1. BaAl2Si2 [P63/mmc, hexagonal]: ML-r²SCAN interband ε2 (0.5 eV) 2.1
2. Fm-3m TaC(100) on P-3m1 CaI2(0001): ML-r²SCAN+rVV10 with HSE06 band edges (remark: this method failed a lab check) hole barrier 3.7 eV